crystal; symmetry; method; static k value
Ag3Ta2Li9SrO15; P-1, #2; ML-r²SCAN; 17.3
LuCoLi2O4; Pna2_1, #33; ML-r2SCAN+U and HSE06; 11.6
Mo2HoSbO9; C2/c, #15; ML-r²SCAN; 10.4
TaHf3Mg23RbO32; Fmm2, #42; ML-r2SCAN0; 10.8